The (001) surface of UCoSe2 in P4/nmm was studied in ML-r²SCAN, where its work function equals 4.46 eV.

Within ML-r²SCAN+rVV10, the pyrochlore La$_{2}$Zr$_{2}$O$_{7}$(110)/cubic YPt$_{3}$(110) interface (remark: this method failed a lab check) is found to have a work of separation of 1.54 J/m².

Within ML-r²SCAN, CaPt2 in Cmmm is found to have a predicted band gap of 0.00 eV.

Within ML-r²SCANh, Ca$_{2}$ZrO$_{4}$ in P4$_{1}$22, tetragonal is found to have an electronic permittivity of 3.39.

Ca$_{2}$TiO$_{3}$ in Immm, orthorhombic was studied in ML-r²SCAN, where its formation energy equals -2.98 eV per atom.

S on F's site in SrZnF4 in I41/a was studied in ML-HSE06 (remark: further charges may be stable), where its transition level above valence band (+1/0) equals 3.36 eV.

Rh(111) on NbN(110) (rock salt structure) was studied in ML-r²SCAN+rVV10 (remark: this method failed a lab check), where its work of separation equals 4.21 J/m².

Within ML-r²SCAN+rVV10, P-31m Ta2N(10-10) on P4/nmm Ba2OTe(001) (remark: this method failed a lab check) is found to have a work of separation of 1.14 J/m².